Approximate values from a learned model for materials that may not exist

With ML-r2SCAN+rVV10 with HSE06 band edges, we obtain for Sn incorporated on the Be sublattice in orthorhombic BeZnSe2 (Pmn2_1) (remark: further charges may be stable) a transition level above valence band (+1/0) of 1.5 eV. With ML-HSE06 hybrid DFT, we obtain for a Te vacancy in monoclinic K4FeTe3 (P2_1/m) (remark: further charges may be stable) a transition level above valence band (+1/0) of 1.3 eV. With ML-HSE06 hybrid DFT, we obtain for Al incorporated on the Mg sublattice in 1:2 ordered perovskite barium magnesium niobium oxide (remark: further charges may be stable) a transition level above valence band (+1/0) of 4.1 eV. Calculations on N on O's site in Rb2PO3 (C2/m) with ML-DD-RSH-CAM (remark: further charges may be stable) yield a transition level above valence band (+1/0) of 2.3 eV. With ML-HSE06 hybrid DFT, we obtain for F incorporated on the Te sublattice in orthorhombic Cd3TeSe2 (Fdd2) (remark: further charges may be stable) a transition level above valence band (+1/0) of 1.4 eV. Calculations on a Ge vacancy in orthorhombic Cd2GeO4 (cadmium orthogermanate) (Pnma) with ML-HSE06 hybrid DFT (remark: further charges may be stable) yield a transition level above valence band (+1/0) of 1.8 eV. With ML-r2SCAN+rVV10 with HSE06 band edges, we obtain for Zr on Bi's site in BaMg2Bi2 (P-3m1) (remark: further charges may be stable) a transition level above valence band (+1/0) of 0.2 eV. With ML-r2SCAN with HSE06 band edges, we obtain for vanadium incorporated on the Zn sublattice in tetragonal Cu2ZnGeSe4 (CZGeSe) (I-42m) (remark: further charges may be stable) a transition level above valence band (+1/0) of 0.6 eV.